{"compound": "SnMg2SiAs4", "space_group": "I-4, No. 82", "method": "ML-r2SCAN meta-GGA", "mh* (ab plane) [mₑ]": 0.58}
{"compound": "mercury lanthanum rhodium oxide Hg3LaRhO6", "space_group": "R-3c, No. 167", "method": "ML-r2SCAN meta-GGA", "mh* (ab plane) [mₑ]": 3.9}